Machine-learning estimates, not calculations

We ran ML-r2SCAN+rVV10 on a Rb<sub>2</sub>PtC<sub>2</sub>(10-10) (P-3m1)/RuAl<sub>2</sub>(101) (Fddd) stack and found that its work of separation per unit area is 0.47 J m-2.
When B-terminated HfB<sub>2</sub>(0001) (aluminium diboride structure) with a Li(110) overlayer is calculated with ML-r2SCAN+rVV10 (remark: this method has passed no lab check, and failed one on pairs that react), the interface separation energy is 4.31 J m-2.
We ran ML-r2SCAN+rVV10 on a Ti<sub>3</sub>Se<sub>4</sub>(11-20) (P6<sub>3</sub>/m)/Cu(100) (Fm-3m) stack and found that its work of separation per unit area is 1.18 J m-2.
When a Ru<sub>5</sub>Si<sub>3</sub>(100) (Pbam)/PrH<sub>2</sub>(111) (Fm-3m) stack is calculated with ML-r2SCAN+rVV10, the work of separation per unit area is 3.04 J m-2.
When a SrHg(100) (Pm-3m)/CaSnO<sub>3</sub>(001) (Pnma) stack is calculated with ML-r2SCAN+rVV10 (remark: this method failed a lab check: work of separation), the work of separation per unit area is 2.33 J m-2.
We ran ML-r2SCAN+rVV10 on TiO<sub>2</sub>(101) (anatase structure) with a Bi(0001) overlayer (remark: this method failed a lab check: a work of adhesion's change between two substrates) and found that its interface separation energy is 0.32 J m-2.
When P4/nmm BiOCl(001) on P21 HfZrO4(001) [ferroelectric hafnia (100)] is calculated with ML-r2SCAN+rVV10, the work of separation per unit area is 0.26 J m-2.
When a SrTl(111) (Pm-3m)/ThTe(110) (Pm-3m) stack is calculated with ML-r2SCAN+rVV10, the work of separation per unit area is 1.24 J m-2.
When P63/mmc Ti2AlC(0001) on I-42m Cu2CdGeTe4(103) is calculated with ML-r2SCAN+rVV10 (remark: this method failed a lab check: work of separation), the work of separation per unit area is 3.21 J m-2.
We ran ML-r2SCAN+rVV10 on R-3m TlBiS2(10-14) on R-3m RbTbS2(10-14) and found that its work of separation per unit area is 0.9 J m-2.
When a Nb<sub>3</sub>Se<sub>4</sub>(10-10) (P6<sub>3</sub>/m)/BaMgF<sub>4</sub>(010) (Cmc2<sub>1</sub>) stack is calculated with ML-r2SCAN+rVV10 (remark: this method failed a lab check: work of separation), the work of separation per unit area is 0.58 J m-2.
When a ScF<sub>3</sub>(110) (Pm-3m)/AlF<sub>3</sub>(10-14) (R-3c) stack is calculated with ML-r2SCAN+rVV10, the work of separation per unit area is 1.58 J m-2.
We ran ML-r2SCAN+rVV10 on R-3m MoB2(10-14) on Imma SiB3(110) (remark: this method failed a lab check: work of separation) and found that its work of separation per unit area is 3 J m-2.
We ran ML-r2SCAN+rVV10 on a HoTl(100) (Pm-3m)/LaOF(001) (P4/nmm) stack (remark: this method failed a lab check: work of separation) and found that its work of separation per unit area is 1.55 J m-2.
We ran ML-r2SCAN+rVV10 on a Li(100) (Im-3m)/TiO<sub>2</sub>(110) (P4<sub>2</sub>/mnm) stack (remark: this method failed a lab check: work of separation) and found that its work of separation per unit area is 2.16 J m-2.
When Ibam V6Si5(110) on P63/mmc Na3P(0001) is calculated with ML-r2SCAN+rVV10 (remark: this method failed a lab check: work of separation), the work of separation per unit area is 1.07 J m-2.
We ran ML-r2SCAN+rVV10 on a NbAs<sub>2</sub>(20-1) (C2/m)/Ni<sub>3</sub>C(10-14) (R-3c) stack and found that its work of separation per unit area is 3.33 J m-2.
When a ScPd<sub>3</sub>(111) (Pm-3m)/GaSe(0001) (P6<sub>3</sub>/mmc) stack is calculated with ML-r2SCAN+rVV10 (remark: this method failed a lab check: work of separation), the work of separation per unit area is 0.95 J m-2.
We ran ML-r2SCAN+rVV10 on a PaAs<sub>2</sub>(001) (P4/nmm)/Al(100) (Fm-3m) stack and found that its work of separation per unit area is 1.35 J m-2.
We ran ML-r2SCAN+rVV10 on an Ir(110) (Fm-3m)/GaAs(111)A (F-43m) stack (remark: this method failed a lab check: work of separation) and found that its work of separation per unit area is 3.26 J m-2.
When a Tc(10-11) (P6<sub>3</sub>/mmc)/Al(111) (Fm-3m) stack is calculated with ML-r2SCAN+rVV10, the work of separation per unit area is 4.74 J m-2.
We ran ML-r2SCAN+rVV10 on R-3m MoB2(10-14) on Im-3m Mo(111) and found that its work of separation per unit area is 4.06 J m-2.
We ran ML-r2SCAN+rVV10 on a MgO(100) (Fm-3m)/InSe(0001) (P6<sub>3</sub>/mmc) stack and found that its work of separation per unit area is 0.29 J m-2.
When a Ni<sub>2</sub>Si(101) (Pnma)/PbF<sub>2</sub>(111) (Fm-3m) stack is calculated with ML-r2SCAN+rVV10 (remark: this method failed a lab check: work of separation), the work of separation per unit area is 0.98 J m-2.